Estimated by a model fitted to DFT

- theta-aluminum oxide, hydrogen interstitial adjacent to the chromium interstitial: ML-predicted HSE binding energy (p-type limit, E$_F$ = E$_v$, energy cost of separating the pair) -1.35 eV
- 4H-silicon carbide, palladium dopant on a silicon site adjacent to a gallium dopant on a silicon site: ML-HSE (remark: shallow levels aren't counted) (1+/0) thermodynamic transition level above the valence band edge 0.12 eV
- m-hafnia, sodium dopant on a hafnium site adjacent to a lanthanum dopant on a hafnium site: estimated HSE (remark: shallow levels aren't counted) (1-/2-) thermodynamic transition level above the valence band edge 1.17 eV
- diamond cubic Si (Fd-3m), Pd on Si's site next to Pd on Si's site: ML-predicted HSE binding energy (neutral defects, energy cost of separating the pair) 1.27 eV
- monoclinic ZrO2 (P21/c), Mo on Zr's site next to interstitial C: surrogate HSE (remark: shallow levels aren't counted) (5+/4+) thermodynamic transition level above the valence band edge 2.26 eV
- gallium(III) nitride, selenium dopant on a nitrogen site adjacent to a fluorine dopant on a nitrogen site: ML-HSE binding energy (neutral defects, energy cost of separating the pair) 0.71 eV
- HZO (Pc, #7), oxygen self-interstitial adjacent to a beryllium dopant on a hafnium site, modeled as an ordered alloy: estimated HSE (remark: shallow levels aren't counted) (2-/4-) thermodynamic transition level above the valence band edge 2.72 eV